Properties predicted by machine learning for possibly hypothetical materials (not simulated directly):

Ba2Ra3Sr5Se10 (space group I4/m), (310) surface by ML-r2SCAN+rVV10 => surface energy per unit area 0.49 J m-2